Machine-learning estimates, not calculations

When Fm-3m Ag(111) on R-3m RbLaSe2(10-14) is calculated with surrogate r2SCAN+rVV10 (remark: this method failed a lab check: work of separation), the ideal work of separation is 0.63 J/m^2. We ran surrogate r2SCAN+rVV10 on hexagonal ZrNi3(10-10) on a hexagonal Re(10-11) substrate and found that its ideal work of separation is 5.59 J/m^2. When tetragonal MoO2(101) on an oP10-CrB4(100) substrate is calculated with surrogate r2SCAN+rVV10, the ideal work of separation is 3.48 J/m^2. When P4/mbm Hf3Si2(110) on Fm-3m SnTe(110) is calculated with surrogate r2SCAN+rVV10 (remark: this method failed a lab check: work of separation), the ideal work of separation is 2.55 J/m^2. When the NiSi2(111) (fluorite structure)–Ce(111) interface is calculated with surrogate r2SCAN+rVV10 (remark: this method has passed no lab check, and failed one on pairs that react), the ideal work of separation is 3.11 J/m^2. When A15 Cr3Si(110) on a fluorite-type PtIn2(110) substrate is calculated with surrogate r2SCAN+rVV10, the ideal work of separation is 3.49 J/m^2. We ran surrogate r2SCAN+rVV10 on hexagonal AuSn(10-10) on a CsCl-type TbMg(100) substrate and found that its ideal work of separation is 2.7 J/m^2. We ran surrogate r2SCAN+rVV10 on the BaSO4(100) (baryte structure)–Ni(001) interface (remark: this method failed a lab check: a work of adhesion's change between two substrates) and found that its ideal work of separation is 0.71 J/m^2. When orthorhombic PtGe2(110) on an orthorhombic SiSe2(010) substrate is calculated with surrogate r2SCAN+rVV10 (remark: this method failed a lab check: work of separation), the ideal work of separation is 0.23 J/m^2. We ran surrogate r2SCAN+rVV10 on hexagonal PdTe(10-10) on a C49 ZrSi2(021) substrate and found that its ideal work of separation is 1.5 J/m^2. We ran surrogate r2SCAN+rVV10 on cubic CoSi(100) on a cubic CsH(100) substrate (remark: this method failed a lab check: work of separation) and found that its ideal work of separation is 1.45 J/m^2. We ran surrogate r2SCAN+rVV10 on TiSi2(001) [Cmcm] on a hexagonal NbB2(0001) substrate and found that its ideal work of separation is 4.59 J/m^2. When I4/mmm WSi2(001) on I-4 ZnIn2Se4(100) is calculated with surrogate r2SCAN+rVV10 (remark: this method failed a lab check: work of separation), the ideal work of separation is 0.94 J/m^2. We ran surrogate r2SCAN+rVV10 on cubic SrHg(111) on a monoclinic CoGe(100) substrate and found that its ideal work of separation is 1.92 J/m^2. We ran surrogate r2SCAN+rVV10 on R-3m KTbS2(0001) on Fmmm Cs2P3(001) and found that its ideal work of separation is 0.55 J/m^2. We ran surrogate r2SCAN+rVV10 on cubic NdB6(111) on a TaN(10-11) [P-6m2] substrate and found that its ideal work of separation is 3.01 J/m^2. We ran surrogate r2SCAN+rVV10 on V(110) on KBr(110) (rock salt structure) (remark: this method failed a lab check: a work of adhesion's change between two substrates) and found that its ideal work of separation is 0.56 J/m^2. When P21/m NbSe3(10-1) on Fm-3m ThO2(111) is calculated with surrogate r2SCAN+rVV10 (remark: this method failed a lab check: work of separation), the ideal work of separation is 0.37 J/m^2. When orthorhombic CoGe2(110) on an inverse perovskite Ti3AlN(100) substrate is calculated with surrogate r2SCAN+rVV10, the ideal work of separation is 3.7 J/m^2. We ran surrogate r2SCAN+rVV10 on TiSi2(021) [Cmcm] on a CrB-type TaB(010) substrate and found that its ideal work of separation is 4.52 J/m^2. We ran surrogate r2SCAN+rVV10 on Aea2 Si2CN4(100) on Pnma Sr3GeO(010) and found that its ideal work of separation is 1.66 J/m^2. When the C(110) (diamond structure)–Ga(010) interface is calculated with surrogate r2SCAN+rVV10 (remark: this method failed its lab check), the ideal work of separation is 3.19 J/m^2. When body-centered cubic Ta(111) on a cubic AlP(111)A substrate is calculated with surrogate r2SCAN+rVV10 (remark: this method failed a lab check: work of separation), the ideal work of separation is 3.78 J/m^2. We ran surrogate r2SCAN+rVV10 on cubic SrTiO3(100) on a triclinic CaGe2O5(010) substrate and found that its ideal work of separation is 1.11 J/m^2. When P3112 V6C5(0001) on R-3m Bi4Te3(10-14) is calculated with surrogate r2SCAN+rVV10 (remark: this method failed a lab check: work of separation), the ideal work of separation is 1.78 J/m^2. When cubic ZrO2(111) on a hexagonal InN(0001)B substrate is calculated with surrogate r2SCAN+rVV10, the ideal work of separation is 2.27 J/m^2. When orthorhombic Mo2C(010) on an orthorhombic BaAg2(011) substrate is calculated with surrogate r2SCAN+rVV10, the ideal work of separation is 1.95 J/m^2. We ran surrogate r2SCAN+rVV10 on the PbF2(110) (fluorite structure)–K(110) interface (remark: this method failed a lab check: a work of adhesion's change between two substrates) and found that its ideal work of separation is 0.49 J/m^2. When Cmcm CrB(111) on Cmcm YSi(010) is calculated with surrogate r2SCAN+rVV10, the ideal work of separation is 2.5 J/m^2. When Pm-3m LaPd3(100) on P4/nmm NaMgAs(101) is calculated with surrogate r2SCAN+rVV10 (remark: this method failed a lab check: work of separation), the ideal work of separation is 1.62 J/m^2. When β-Co(100) on a rhombohedral Zr3O(11-23) substrate is calculated with surrogate r2SCAN+rVV10, the ideal work of separation is 4.44 J/m^2. When tetragonal MoO2(101) on a hexagonal YGa2(0001) substrate is calculated with surrogate r2SCAN+rVV10, the ideal work of separation is 3.32 J/m^2.